A machine-learned model estimated all of the following values to approximate the stated functional; they are not calculations or measurements. Some random noise has been added.

Within ML-r2SCAN meta-GGA, the energy of segregation (dopant at the optimal interface site minus dopant in the semiconductor) for one cobalt atom in an interstitial position sitting between the Yb3Ge5 film and the Ge(111) surface (remark: an idealized interface) comes to -2.05 eV.
This section concerns the indium-on-Ge substitution placed at the Lu3Si5-on-Ge(111) interface (remark: an idealized interface), whose dopant segregation energy (positive if the dopant prefers the semiconductor interior to every interface site) in ML-r2SCAN meta-GGA is -0.8 eV.
For the minimum segregation energy (interface minus semiconductor interior, at the most favourable site) for an interface between Lu3Si5 (AlB2 type with ordered vacancies) and Ge(111) containing the fluorine interstitial (remark: an idealized interface), the ML-r2SCAN meta-GGA value is about -2.5 eV.
At the ML-r2SCAN meta-GGA level, the dopant segregation energy (best interface site relative to the semiconductor interior, negative if the interface is preferred) for the Si_Ge substitutional defect at the interface of CaGe on Ge(110) (remark: an idealized interface) is 0.06 eV.
In the case of the Zn_Si substitutional defect at the plane of contact between a-Ho2Si2O7 and Si(100) (remark: an idealized interface; a learned potential made the glass), the best-site segregation energy (interface minus semiconductor interior) from ML-r2SCAN meta-GGA is -0.3 eV.
Note that the ML-r2SCAN meta-GGA segregation energy per atom (most stable interface position minus a position inside the semiconductor) for NbPtSi on Si(100) with a substitutional boron atom at the interface (remark: an idealized interface) is 0.0 eV.
Note that the ML-r2SCAN meta-GGA bulk-to-interface transfer energy (dopant energy at the best interface site minus that in the semiconductor) for the Co_i defect placed at the Ta3Sn-on-Si(110) interface (remark: an idealized interface) is -3.1 eV.
